Machine-learning estimates for real and hypothetical materials (not calculations).

## ThV5C3 (C2/m), (010) surface
ML-r2SCAN+rVV10 results
work function: 3.32 eV

## Y3AgZn2 (P4/mmm), (103) surface
ML-r²SCAN results
work function: 3.52 eV

## W2V3Si4 (#14), (102) face
ML-r²SCAN results
work function: 4.51 eV

## AuGaAl (#131), (112) face
ML-r²SCAN results
work function: 4.56 eV